Estimates, from a fitted model

# ML-estimated ionization energy [eV]; ML-estimated band gap E_g [electron volts]
SbMg0.8528Zn0.0742 | 4.83, 0.94
CH$_{6}$NZrCl$_{3}$ | 7.41, 3.76
Hg$_{4}$ZnC$_{6}$S$_{6}$Br$_{4}$N$_{6}$ | 7.04, 3.22
Rb3C2I9 | 5.93, 2.17
RbSnCl3 | 6.53, 3.45
RhPb3Cl9 | 6.59, 2.22
C$_{0.85}$S$_{0.15}$ | 5.79, 2.43
K2AlOsI3Cl12 | 7.42, 1.54
In$_{2}$Rb$_{3}$I$_{9}$ | 6.44, 2.41
ZrS$_{1.3}$Se$_{0.7}$ | 6.60, 1.51
Sr$_{2}$Ba$_{3}$Si$_{2}$N$_{6}$ | 2.29, 2.39
Sr2Ta1.99Sb0.01O7 | 7.09, 4.24
CuC$_{0.99}$O$_{0.99}$N$_{0.99}$I$_{0.01}$ | 6.31, 3.99
LiK$_{2}$As | 2.62, 1.19
Mg5Zn4O9 | 6.37, 5.00
Li0.42Zn0.5Si1.5Ga0.58N3 (space group Cmc21) | 6.42, 4.78